- vanadium(III) oxyfluoride (VOF) (P2/m, no. 10): ML-hybrid DFT (HSE06) predicted band gap 2.49 eV
- K8RbNb2I12Br5 (I4/m, no. 87): ML-G0W0 with spin-orbit coupling predicted band gap 2.24 eV
- BaBiO2I (P21/m, no. 11): ML-hybrid DFT (HSE06) predicted band gap 4.07 eV
- SrCd3Br8 (R-3m): ML-hybrid DFT (HSE06) predicted band gap 3.97 eV
- ZrFeN3F6 (I41/acd, no. 142): ML-DD-r2SCANH with spin-orbit coupling predicted band gap 6.84 eV
- Ba4TiN4 (P-1, no. 2): ML-G0W0 with spin-orbit coupling predicted band gap 1.80 eV
- Na3PO4·7H2O (P21): ML-hybrid DFT (HSE06) predicted band gap 6.56 eV
- TlAg2AlO4 (I-4, no. 82): ML-hybrid DFT (HSE06) predicted band gap 0.81 eV
- Lu3Fe4Co3B6O23 (P-1, no. 2): ML-hybrid DFT (HSE06) predicted band gap 2.42 eV
- NiIAs (P3m1, no. 156): ML-hybrid DFT (HSE06) predicted band gap 0.00 eV
- Na4BaBi2 (Fd-3m): ML-G0W0 with spin-orbit coupling predicted band gap 0.82 eV
- LiMgAsO4·H2O (Pna21, no. 33): ML-hybrid DFT (HSE06) predicted band gap 5.99 eV